Learned estimates of DFT results for real and hypothetical materials (not calculations).

trigonal LiSrBr3 (P-3m1) by ML-r2SCAN+rVV10 -> hole mass 1.94 m_e
amorphous La72Ni28 oxide by ML-r2SCAN+rVV10 (remark: a learned potential made the glass) -> density 6.19 g/cm³
Bi (01-12)/HfSe2 monolayer junction by ML-r2SCAN+rVV10 -> unrelaxed work of separation 0.34 J/m²
(001) tetragonal VFe6Ga surface (I-42d) by ML-DFT-r2SCAN -> surface energy 2.25 J/m2
non-crystalline Ga-Zn-Hf-O (cation ratio Ga:Zn:Hf = 46:34:20) by ML-r2SCAN+rVV10 (remark: a learned potential made the glass) -> density 6.33 g/cm³
Ca (111)–Nb2C (0001) (anti-CdI2 type) interface by ML-r2SCAN+rVV10 (remark: this method failed a lab check) -> work of separation 2.23 J/m²
non-crystalline arsenic-tellurium-selenium (33 at.% As, 57 at.% Te and 10 at.% Se) by ML-r2SCAN+D3 (remark: a learned potential made the glass) -> formation energy 0.10 eV/atom
bct In (101) on cubic MgS (100) by ML-r2SCAN+rVV10 with HSE06 band edges (remark: this method failed a lab check) -> electron barrier 1.54 eV
Mn8ON7 (Fm-3m) by ML-DFT-r2SCAN -> phonon-limited resistivity at 300 K 54 μΩ cm
Ti18Nb10Al7C18 (Cmcm) by ML-DFT-HSE06 -> predicted band gap 0.00 eV
interface of Ba0.5Sr0.5ZrO3 with Ba0.5Sr0.5Sn0.75Ge0.25O3 on a (001) Ba0.5Sr0.5HfO3 substrate by an ML model of a dielectric-dependent hybrid+SOC (remark: this method failed a lab check) -> electron barrier from the first layer into the second -2.64 eV
non-crystalline P/B-doped SiO2 (8 cation % P and 3 cation % B) by ML-r2SCAN+rVV10 (remark: a learned potential made the glass) -> Young's modulus 63 GPa